README: all listed values are machine-learned estimates of what the stated method would give and should not be cited as calculations or measurements. Some random noise has been added.

Question: For MoAl<sub>5</sub> on Si(111) with boron at a site normally held by Si at the interface (remark: an idealized interface), what is the bulk-to-interface segregation energy in ML-predicted r²SCAN? Answer: -0.1 eV.
In the case of an interface between Y<sub>2</sub>In and Si(100) containing an extra boron atom between lattice sites (remark: an idealized interface), the solute segregation energy (energy with the dopant at its preferred interface site less that with it in the semiconductor) from ML-predicted r²SCAN is -3.11 eV.
The ML-predicted r²SCAN value of the interface segregation energy (lowest-energy interface site minus semiconductor bulk site) for the Pd_i defect at the interface between a-Ho<sub>2</sub>Si<sub>2</sub>O<sub>7</sub> and Si(100) (remark: an idealized interface; a learned potential made the glass) is -0.5 eV.
For reference, the ML-predicted r²SCAN interfacial dopant segregation energy for selenium occupying one Ge site at the Ge(100) face beneath a layer of Y<sub>3</sub>Si<sub>5</sub> (AlB2 type with ordered vacancies) (remark: an idealized interface) is about -3.81 eV.
System: a single indium atom replacing Ge at the YC<sub>2</sub> (relaxed from COD 1532420)/Ge(111) interface (remark: an idealized interface); functional: ML-predicted r²SCAN; segregation energy (energy change on moving the dopant from inside the semiconductor to its most stable interface site): -0.8 eV.
Our ML-predicted r²SCAN estimate of the dopant segregation energy (best interface site relative to the semiconductor interior, negative if the interface is preferred) for the NiSi (MnP type)/Ge(111) heterointerface hosting one tungsten atom in an interstitial position (remark: an idealized interface) is -2.37 eV.
The energy of segregation (dopant at the optimal interface site minus dopant in the semiconductor) obtained with ML-predicted r²SCAN for substitutional silicon sitting between the Hf<sub>2</sub>Si film and the Ge(100) surface (remark: an idealized interface) is -0.32 eV.
This section concerns an extra molybdenum atom between lattice sites at the junction of Lu (hcp) and Si(111) (remark: an idealized interface), whose segregation energy in ML-predicted r²SCAN is -3.74 eV.
In this work, the segregation energy (negative when the best interface site is more stable than a site inside the semiconductor) for a single manganese interstitial at the buried interface of a-Ga<sub>2</sub>O<sub>3</sub>-covered Ge(100) (remark: an idealized interface; a learned potential made the glass) at the ML-predicted r²SCAN level is about -1.4 eV.
The interface segregation energy that ML-predicted r²SCAN assigns to the gold interstitial placed at the Lu-on-SiGe(110) interface (remark: an idealized interface) is -3.0 eV.
With the ML-predicted r²SCAN functional, the minimum segregation energy (interface minus semiconductor interior, at the most favourable site) for substitutional carbon on the Si site at the interface between TiAl and Si(100) (remark: an idealized interface) works out to -1.41 eV.
Property: segregation energy (dopant energy at the best interface site minus that inside the semiconductor); system: one nitrogen atom in place of a host Si atom placed at the Cu<sub>3</sub>Se<sub>2</sub>-on-Si(110) interface (remark: an idealized interface); ML-predicted r²SCAN value: -2.9 eV.
With the ML-predicted r²SCAN functional, the bulk-to-interface segregation energy for germanium occupying one Si site at the boundary between Si(100) and a film of Ta<sub>2</sub>Co (remark: an idealized interface) works out to -0.27 eV.
